Compound & Symmetry & System & Functional & Remark & Result \\
\hline
monoclinic HfTi2O6 & P2/c, No. 13 & calculated at 300 K & ML-r2SCAN & - & isotopically pure lattice thermal conductivity 4.5 W/(m K) \\
orthorhombic gallium niobate & Pnc2, No. 30 & - & ML-G0W0 with spin-orbit coupling & - & predicted band gap 5.03 eV \\
Al3Sc(111) on LaScO3(100) (orthorhombic perovskite type) & - & - & ML-r2SCAN+rVV10 with HSE06 band edges & - & electron barrier 1.80 eV \\
junction between Sr0.5Pb0.5SnO3 and SrZrO3 (substrate: CaHfO3(001)) & - & - & an ML model of a dielectric-dependent hybrid with spin–orbit coupling & this method failed a lab check & electron barrier from the first layer into the second 1.60 eV \\
tetragonal Bi2Ni2S5 & P42/m, No. 84 & Se at the S position (SeS), in the growth environment that most promotes this defect & ML-r2SCAN+rVV10 with HSE06 band edges & further charges may be stable & formation energy with Fermi level in mid gap 0.10 eV \\
AgHgAsS3 & Cc & F on S's site & ML-r2SCAN with HSE06 band edges & further charges may be stable & transition level above valence band (0/-1) 1.43 eV \\
monoclinic Ba3Y2Sc8Ni16Ru3 & Pm, No. 6 & - & ML-r2SCAN & - & formation energy -0.33 eV/atom \\
LiZn(110) contact on CuCrO2(1-102) & - & - & ML-r2SCAN+rVV10 with HSE06 band edges & this method failed a lab check & electron barrier 1.52 eV \\
skutterudite iridium triarsenide & - & C at the As position (CAs) & ML-HSE06 & further charges may be stable & transition level above valence band (0/-1) 0.00 eV \\
hexagonal Na6CoSe4 (10-12) & P63mc, No. 186 & from the bulk band edges & ML-r2SCAN & - & ionization energy 3.57 eV \\
monoclinic K2PdS (001) & P21/c, No. 14 & - & ML-r2SCAN+rVV10 & - & ionization energy 1.98 eV \\
Ti2FeRu4NiB2 & P2/m & - & ML-r2SCAN & - & bulk modulus 257 GPa \\
monoclinic magnesium diselenite & P21/c, No. 14 & - & ML-r2SCAN & - & electronic permittivity 3.25 \\
Ba2LaRuO6 & R-3 & - & ML-r2SCAN & - & mean electron effective mass 0.93 m_e \\
Ba2SnTe4 & P21 & - & ML-r2SCAN and r2SCAN+rVV10 & - & electronic permittivity 7.21 \\
monoclinic MnPdTe3 & Pm, No. 6 & - & ML-r2SCAN+rVV10 & - & predicted band gap 0.00 eV \\